Surrogate-model predictions

| Compound | Space group | System | Method | Binding energy (Sn_Sc′ + Sn_Sc′ -> (Sn_Sc–Sn_Sc)′′, positive = bound) [eV] |
|---|---|---|---|---|
| cubic Sc2O3 | Ia-3 | Sn on Sc's site next to Sn on Sc's site | ML-estimated HSE06 | -0.03 |